Estimated by a model fitted to DFT

Formula & Symmetry & Case & Functional & Remark & Result \\
\hline
diamond & - & Ge_C-Ni_i pair & ML-estimated HSE06 & shallow levels aren't counted & 0/-1 ionization level above the VBM 4.25 eV \\
wurtzite GaN & - & nearest-neighbour configuration of substitutional F on the N site and the Be_i defect & ML-estimated HSE06 & shallow levels aren't counted & (+2/0) level measured from the valence band maximum 2.94 eV \\
h-BN & P63/mmc & carbon replacing a boron atom next to strontium in place of one boron atom & ML-HSE06 & - & complex binding energy with E_F at the conduction band's bottom 1.04 eV \\
monoclinic ZrO2 & - & Be on Zr's site next to Zn on Zr's site & estimated HSE06 & shallow levels aren't counted & 0/-1 thermodynamic level (from VBM) 1.31 eV \\
α-Al2O3 & - & nearest-neighbor pair of interstitial Mn and a Ga atom occupying an Al site & ML-HSE06 & - & binding energy with pair and constituents neutral 0.31 eV \\
β-Ga2O3 & - & nearest-neighbour configuration of substitutional Sc on the Ga site and an extra H atom between lattice sites & estimated HSE06 & - & binding energy for E_F pinned at the conduction band's bottom 0.09 eV \\
MgO & Fm-3m & diffusing Ar interstitials in the -2 charge state, rock-salt & ML-HSE06 & - & hopping barrier for long-range diffusion 1.61 eV \\
hafnon (HfSiO4) & - & Sc replacing a Si atom beside a Na atom occupying a Si site & estimated HSE06 & - & neutral complex dissociation energy 1.15 eV \\
bixbyite In2O3 & - & nearest-neighbor pair of interstitial O and an extra, interstitial Cu atom & ML-estimated HSE06 & - & binding energy (positive if they attract) (Cu_i(+1) + O_i(0) → Cu_i–O_i(+1)) 0.62 eV \\
diamond cubic Si & Fd-3m & N at an interstitial site with the Al_Si substitutional defect as its nearest neighbour & surrogate HSE06 & - & complex binding energy with E_F at mid-gap 1.07 eV \\
SiC & F-43m & vacancy-mediated Cl_C (V_C partner) [+3], 3C & ML-estimated HSE06 & - & activation energy for migration 5.11 eV \\
wurtzite AlN & - & Si replacing an Al atom beside Na substituting for Al & surrogate HSE06 & - & binding energy (positive if they attract) (Fermi level at the conduction band's bottom) 1.12 eV \\
alpha-quartz SiO2 & P3221 & C_i-Li_i complex & estimated HSE06 & shallow levels aren't counted & transition level above valence band (+3/+2) 1.07 eV \\
bixbyite Y2O3 & - & Te in place of one O atom beside C replacing an O atom & estimated HSE06 & - & pair binding energy for a Fermi level at the conduction band's bottom 0.34 eV \\
ceria (CeO2) & Fm-3m & complex of nitrogen replacing an oxygen atom and a vacancy on the oxygen site & estimated HSE06 & shallow levels aren't counted & +5/+4 thermodynamic level (from VBM) 1.32 eV \\
fluorite CaF2 & - & nearest-neighbour pair of an interstitial K atom and the O_F substitutional defect & estimated HSE06 & shallow levels aren't counted & depth of the +1/0 level below the CBM 6.02 eV \\